These calculated values have been blurred a little, so none is exact

4H-SiC, C-on-Si antisite adjacent to substitutional N on the C site
functional: approximate DFT-HSE06
donor level (+1/0) above Ev: 1.67 eV

monoclinic HfO2, substitutional Al on the Hf site adjacent to substitutional Ti on the Hf site
functional: approximate DFT-HSE06
acceptor level (0/-1) above Ev: 0.76 eV